Estimates, from a fitted model

Columns: ML-estimated band gap [electronvolts]; ML-estimated highest Γ-point phonon frequency [cm⁻¹]; ML-estimated volume modulus [GPa]
MoS0.05O2.95 | 2.7, 1000, 44.8
Bi0.7Y0.3MnO3 | 1.1, 630, 129
Zn0.92Ca0.08O | 3.3, 590, 132
Cu2.02Zn0.91Sn1.04S1.9Se2.1 | 1.3, 330, 64
TiOF | 1.5, 640, 125
VAg(ClO4)2 | 2.6, 1200, 24.7
NaH14.25Ni0.75 | 6.9, 2700, 7.7
Na2Si2Cd3S8 | 3.2, 550, 35.2
Li5SiAs3 | 1.7, 470, 40.5
In0.84Ga0.16N | 1.2, 650, 138
Gd3Al5S12 | 3.2, 470, 72
La2CdTi3O10 | 3.3, 830, 143
FePb2O5 [C2/m] | 1.4, 630, 128
Cs5Si0.25Ge0.75As3 | 1.0, 360, 15.9
Bi0.7Dy0.3VO4 | 2.6, 910, 92
Rb0.4K0.6CSN | 4.9, 2000, 13.4
Se0.1S0.9 | 2.4, 490, 10.0
RbPS3 | 2.9, 590, 12.2
Nb0.9Sb0.1O0.89N | 2.0, 840, 254
Ho2MgMnO6 | 2.5, 670, 174
TlEuCO3F [P-6m2] | 2.7, 1300, 44.8
NaB3As2Se10 | 2.1, 710, 18.8
Si0.2Te0.13Pb0.87Se0.8 | 0.69, 310, 34.9
Mg0.78Zn0.22O | 5.9, 560, 159
SrMg8P6 | 2.0, 340, 58
Ba3Au0.6B5.4O11F2 | 3.3, 1600, 76
Zr3BP3N10 | 3.4, 1400, 194
Cs1.7K0.3NaBiCl6 [Fm-3m] | 3.3, 270, 19.1
KLaGeSe0.1S3.9 | 3.3, 420, 25.9
Fe5MgTe6 | 0.62, 280, 37.2
LiCa4B3O9 | 6.5, 1300, 83
Ba2MnSiO6 | 2.6, 910, 93